Learned estimates of DFT results for known or invented materials (not simulated directly).

Crystal  Symmetry  Functional  C66 [GPa]
Ag2S4SnSr  No. 82  ML-DFT (r2SCAN)  15.3
As4Mg2Sr3  No. 12  ML-r²SCAN+rVV10  31.8
ErIn2MgZn  No. 119  ML-DFT (r2SCAN)  40.7
InPd2Sr2  No. 71  ML-r²SCAN+rVV10  33.0
NbO4Ti  No. 12  ML-r²SCAN+U  46.0
B4CrRe2  No. 141  ML-DFT (r2SCAN)  237.2
Pt2Ni2F  P4/mbm  ML-DFT (r2SCAN)  64.7
Sr3S2O7  Cmc21  ML-r²SCAN+U and PBEsol+U  24.9